According to ML-r2SCAN, quasi-harmonic to first order, N$_{2}$Ti$_{2}$ZnZr$_{2}$ (Pmmm) has a r²SCAN orientation-averaged coefficient of linear thermal expansion at 300 K of 7 ppm/K.

According to ML-r2SCAN, quasi-harmonic to first order, InNb$_{2}$ScSnTh (P$\bar{4}$m2) has a r²SCAN orientation-averaged coefficient of linear thermal expansion at 300 K of 8 ppm/K.

At the ML-r2SCAN, quasi-harmonic to first order level, B20 GeMn shows a r²SCAN orientation-averaged coefficient of linear thermal expansion at 300 K of 27 ppm/K.

At the ML-r2SCAN, quasi-harmonic to first order level, Co$_{4}$PdZr (F$\bar{4}$3m) shows a r²SCAN orientation-averaged coefficient of linear thermal expansion at 300 K of 11 ppm/K.

According to ML-r2SCAN, quasi-harmonic to first order, Al$_{2}$AsGe (I$\bar{4}$2d) has a r²SCAN orientation-averaged coefficient of linear thermal expansion at 300 K of 6 ppm/K.

At the ML-r2SCAN level, Nb$_{2}$O$_{5}$ (C2/c) shows a direction-averaged coefficient of linear thermal expansion (CLTE) at 300 K of 4 ppm/K.

At the ML-r2SCAN level, Nb$_{3}$Rh$_{3}$Sb (P6$_{3}$/mmc) shows a direction-averaged coefficient of linear thermal expansion (CLTE) at 300 K of 9 ppm/K.

According to ML-r2SCAN, quasi-harmonic to first order, CuGaSnSe4 (I-4) has a r²SCAN orientation-averaged coefficient of linear thermal expansion at 300 K of 10 ppm/K.

According to ML-r2SCAN, quasi-harmonic to first order, Ca3MgAl4O10 (Pca21) has a r²SCAN orientation-averaged coefficient of linear thermal expansion at 300 K of 8 ppm/K.

At the ML-r2SCAN, quasi-harmonic to first order level, Cs4SrMg3F12 (Cc) shows a r²SCAN orientation-averaged coefficient of linear thermal expansion at 300 K of 23 ppm/K.

According to ML-r2SCAN, quasi-harmonic to first order, GeLaRu (P4/nmm) has a r²SCAN orientation-averaged coefficient of linear thermal expansion at 300 K of 10 ppm/K.

According to ML-r2SCAN+rVV10, Al$_{2}$Mo$_{2}$S$_{7}$TeZn$_{2}$ (Imm2) has a direction-averaged coefficient of linear thermal expansion (CLTE) at 300 K of 6 ppm/K.

At the ML-r2SCAN level, Al$_{6}$C$_{6}$Ca$_{2}$Sr (P4$_{2}$/m) shows a direction-averaged coefficient of linear thermal expansion (CLTE) at 300 K of 8 ppm/K.

At the ML-r2SCAN+rVV10, quasi-harmonic to first order level, AgAs$_{2}$In$_{3}$S$_{2}$ (P$\bar{4}$m2) shows a r²SCAN orientation-averaged coefficient of linear thermal expansion at 300 K of 4 ppm/K.

According to ML-r2SCAN+rVV10, quasi-harmonic to first order, BeGeTeY$_{2}$ (P$\bar{6}$m2) has a r²SCAN orientation-averaged coefficient of linear thermal expansion at 300 K of 10 ppm/K.

At the ML-r2SCAN+rVV10 level, GeMoS2O2 (P1) shows a direction-averaged coefficient of linear thermal expansion (CLTE) at 300 K of 7 ppm/K.

According to ML-r2SCAN, ScAlN2 (Pmc21) has a direction-averaged coefficient of linear thermal expansion (CLTE) at 300 K of 4 ppm/K.

At the ML-r2SCAN level, Be$_{4}$Nb$_{2}$O$_{9}$ (P$\bar{3}$c1) shows a direction-averaged coefficient of linear thermal expansion (CLTE) at 300 K of 6 ppm/K.

According to ML-r2SCAN, AgAuHg (Amm2) has a direction-averaged coefficient of linear thermal expansion (CLTE) at 300 K of 23 ppm/K.

At the ML-r2SCAN, quasi-harmonic to first order level, BeCuW (Ima2) shows a r²SCAN orientation-averaged coefficient of linear thermal expansion at 300 K of 8 ppm/K.

According to ML-r2SCAN, Ca3Al2InGa2As7 (P-1) has a direction-averaged coefficient of linear thermal expansion (CLTE) at 300 K of 12 ppm/K.

At the ML-r2SCAN, quasi-harmonic to first order level, AgAl$_{2}$Bi (Fm$\bar{3}$m) shows a r²SCAN orientation-averaged coefficient of linear thermal expansion at 300 K of 22 ppm/K.

According to ML-r2SCAN, quasi-harmonic to first order, Ga$_{3}$Mo$_{4}$ (P4/nmm) has a r²SCAN orientation-averaged coefficient of linear thermal expansion at 300 K of 9 ppm/K.

At the ML-r2SCAN, quasi-harmonic to first order level, Ba$_{2}$O$_{4}$Si (I$\bar{4}$2d) shows a r²SCAN orientation-averaged coefficient of linear thermal expansion at 300 K of 10 ppm/K.